A fitted model's guesses for possibly hypothetical materials (not simulated directly)

Ba0.88Si0.08Al0.04O1.1 glass by ML-r²SCAN+rVV10 (remark: a learned potential made the glass) -> ΔE_form -2.92 eV atom⁻¹
V2Pd5Ni5 (space group C2/m) by ML-DFT-r2SCAN -> formation enthalpy -0.12 eV atom⁻¹